Surrogate-model predictions

We ran ML-r2SCAN+rVV10 on NbC(100) [Fm-3m] grown on IrGe4(10-11) [P3_121] and found that its work of separation is 1.8 J/m². When MnGa(001) [P4/mmm] grown on Pt(111) [Fm-3m] is calculated with ML-r2SCAN+rVV10, the work of separation is 5.2 J/m². We ran ML-r2SCAN+rVV10 on LaOBr(001) [P4/nmm] grown on GeTe(11-20) [R3m] and found that its work of separation is 0.3 J/m². When Yb(100) [Fm-3m] grown on Fe3O4(100) [Fd-3m] is calculated with ML-r2SCAN+rVV10, the work of separation is 2.3 J/m². We ran ML-r2SCAN+rVV10 on Pm-3m RuAl(110) on R-3m RbYS2(11-20) (remark: this method failed a lab check: work of separation) and found that its work of separation is 1.2 J/m². When Pnma BaCO3(001) on Pnma Ca2SiO4(110) is calculated with ML-r2SCAN+rVV10, the work of separation is 1.2 J/m². When PtGe(001) [Pnma] grown on MoO2(100) [P2_1/c] is calculated with ML-r2SCAN+rVV10, the work of separation is 1.1 J/m². We ran ML-r2SCAN+rVV10 on Nb4O5(201) [P4_2/nmc] grown on Co2MnGe(111) [Fm-3m] and found that its work of separation is 3 J/m². We ran ML-r2SCAN+rVV10 on P21/c MoO2(010) on C2/c Nb2O5(100) (remark: this method failed a lab check: work of separation) and found that its work of separation is 1.2 J/m². When SnO2(100) [P4_2/mnm] grown on Na2S(110) [Fm-3m] is calculated with ML-r2SCAN+rVV10, the work of separation is 1.1 J/m². When Pnma HfSi(210) on P6/mmm YSi2(10-11) is calculated with ML-r2SCAN+rVV10, the work of separation is 1.8 J/m². When Pm-3m LaPb3(100) on P-6m2 InSe(0001) is calculated with ML-r2SCAN+rVV10 (remark: this method failed a lab check: work of separation), the work of separation is 0.7 J/m². When ZrTe3(001) [P2_1/m] grown on CaCl2(110) [Pnnm] is calculated with ML-r2SCAN+rVV10 (remark: this method failed a lab check: work of separation), the work of separation is 0.2 J/m². We ran ML-r2SCAN+rVV10 on Pt2Ge(10-10) [P-62m] grown on W5Si3(110) [I4/mcm] and found that its work of separation is 3.8 J/m². We ran ML-r2SCAN+rVV10 on TiSe(10-10) [P6_3/mmc] grown on CdSiAs2(110) [I-42d] (remark: this method failed a lab check: work of separation) and found that its work of separation is 0.7 J/m². We ran ML-r2SCAN+rVV10 on InS(101) [Pnnm] grown on MgGeP2(100) [I-42d] and found that its work of separation is 0.9 J/m². When PtAl(111) [P2_13] grown on NdB6(111) [Pm-3m] is calculated with ML-r2SCAN+rVV10, the work of separation is 2.4 J/m². When Ti2AlC(0001) [P6_3/mmc] grown on Cu2CdGeS4(010) [Pmn2_1] is calculated with ML-r2SCAN+rVV10 (remark: this method failed a lab check: work of separation), the work of separation is 3.1 J/m². When Co2Si(100) [Pnma] grown on CrSBr(001) [Pmmn] is calculated with ML-r2SCAN+rVV10 (remark: this method failed a lab check: work of separation), the work of separation is 0.7 J/m². When V(110) on CoSi2(111) is calculated with ML-r2SCAN+rVV10 (remark: this method has passed no lab check, and failed one on pairs that react), the work of separation is 4.6 J/m². When Hf(0001) on MgGa2O4(001) (spinel structure) is calculated with ML-r2SCAN+rVV10 (remark: this method failed a lab check: a work of adhesion's change between two substrates), the work of separation is 2.3 J/m². We ran ML-r2SCAN+rVV10 on Fm-3m PbF2(111) on P63mc BeO(11-20) and found that its work of separation is 0.8 J/m². When Fd-3m ZnAl2O4(110) on Fm-3m KF(100) is calculated with ML-r2SCAN+rVV10, the work of separation is 0.6 J/m². When HoNiSb(110) [F-43m] grown on YNiBi(110) [F-43m] is calculated with ML-r2SCAN+rVV10, the work of separation is 2.7 J/m².